tetragonal KRb2TeH [No. 123] by ML-r2SCAN+rVV10 → hole mass 1.19 m_e
tetragonal LuPaO4 [No. 123] by ML-r²SCAN → hole mass 1.20 m_e